Surrogate-model predictions

compound & space group & system & functional & result \\
\hline
SiC & F-43m & Zn_C + V_C complex carrying total charge -2, 3C & ML-r2SCAN & kinetic barrier to long-range diffusion 4.54 eV \\
θ-Al2O3 & - & Te_O–V_O pair with charge +2 & ML-HSE06 & migration enthalpy 2.96 eV \\
ZnTe & F-43m & Sn(i) in charge state +2, zinc-blende & ML-predicted r2SCAN & migration barrier 1.05 eV \\
HfO2 & P21/c & interstitial W atoms in charge state +6, monoclinic & ML-r2SCAN & migration energy 2.4 eV \\
ZnSe & F-43m & 0 state of the Sn_Zn–V_Zn complex, zinc-blende & estimated r2SCAN & migration barrier 1.61 eV \\